Surrogate-model predictions

| compound | theory | remark | result |
|---|---|---|---|
| hexagonal Hf (0001) on orthorhombic SrSnO3 (001) | ML-r²SCAN+rVV10 | this method failed a lab check: work of separation | work of separation (WoS) 4.61 J m⁻² |
| Fm-3m AcH2(111) on Pm-3m TmIn3(111) | ML-r²SCAN+rVV10 | - | work of separation (WoS) 1.37 J m⁻² |
| CrSi2-type NbGe2 (10-11) on orthorhombic PbBr2 (001) | ML-r²SCAN+rVV10 | this method failed a lab check: work of separation | work of separation (WoS) 0.68 J m⁻² |
| Cu3Au-type NbIr3 (111) on trigonal MgCl2 (0001) | ML-r²SCAN+rVV10 | this method failed a lab check: work of separation | work of separation (WoS) 0.35 J m⁻² |
| orthorhombic Cu3Sn (021) on trigonal Ni2In3 (10-10) | ML-r²SCAN+rVV10 | - | work of separation (WoS) 2.57 J m⁻² |
| tetragonal Ga2Te5 (100) on rhombohedral KErS2 (0001) | ML-r²SCAN+rVV10 | - | work of separation (WoS) 0.34 J m⁻² |
| hexagonal Zr (10-11) on fluorite-type PtIn2 (110) | ML-r²SCAN+rVV10 | - | work of separation (WoS) 3 J m⁻² |
| hexagonal Ru (0001) on rhombohedral Ca2Pt3O8 (0001) | ML-r²SCAN+rVV10 | this method failed a lab check: work of separation | work of separation (WoS) 0.79 J m⁻² |
| P3121 IrGe4(0001) on P63/mmc Lu(0001) | ML-r²SCAN+rVV10 | - | work of separation (WoS) 3.76 J m⁻² |
| body-centered cubic Na (100) on B1 LiH (100) | ML-r²SCAN+rVV10 | this method failed a lab check: work of separation | work of separation (WoS) 0.18 J m⁻² |
| tetragonal WSi2 (101) on hexagonal Co (0001) | ML-r²SCAN+rVV10 | - | work of separation (WoS) 4.31 J m⁻² |
| orthorhombic BaPd (010) on tetragonal MnAl (001) | ML-r²SCAN+rVV10 | - | work of separation (WoS) 1.7 J m⁻² |
| delafossite PtCoO2 (01-12) on hexagonal LiO (0001) | ML-r²SCAN+rVV10 | this method failed a lab check: work of separation | work of separation (WoS) 0.87 J m⁻² |
| loellingite FeAs2 (101) on half-Heusler ZrCoBi (100) | ML-r²SCAN+rVV10 | - | work of separation (WoS) 2.75 J m⁻² |
| tetragonal Sr2ZnN2 (001) on rhombohedral Ca2PI (10-14) | ML-r²SCAN+rVV10 | - | work of separation (WoS) 0.63 J m⁻² |
| Pa-3 PdAs2(100) on F-43m CdSe(100) | ML-r²SCAN+rVV10 | this method failed a lab check: work of separation | work of separation (WoS) 0.76 J m⁻² |
| I4/m Ti5Se4(110) on Cmcm ScGe2(010) | ML-r²SCAN+rVV10 | - | work of separation (WoS) 1.34 J m⁻² |
| tetragonal AgLaOS (102) on orthorhombic Sb2Se3 (100) | ML-r²SCAN+rVV10 | - | work of separation (WoS) 0.62 J m⁻² |
| Cr (110)/aluminium diboride-type MgB2 (10−11) interface | ML-r²SCAN+rVV10 | this method has passed no lab check, and failed one on pairs that react | interfacial cleavage energy 4.04 J m⁻² |
| M-LiTa3O8 (110) on tetragonal InGaAs2 (100) [zincblende (110)] | ML-r²SCAN+rVV10 | - | work of separation (WoS) 0.42 J m⁻² |
| orthorhombic AuSn4 (001) on TiO2 (101) (P4_2/mnm) | ML-r²SCAN+rVV10 | this method failed a lab check: work of separation | work of separation (WoS) 0.58 J m⁻² |
| Ca (001)/Sn-terminated 211 MAX-type Ti2SnC (0001) interface | ML-r²SCAN+rVV10 | this method has passed no lab check, and failed one on pairs that react | interfacial cleavage energy 2.17 J m⁻² |
| B2 NdZn (100) on hexagonal MnAs (10-10) | ML-r²SCAN+rVV10 | - | work of separation (WoS) 2.43 J m⁻² |
| cubic Nb3Pt (111) on α-Tl (0001) | ML-r²SCAN+rVV10 | - | work of separation (WoS) 2.09 J m⁻² |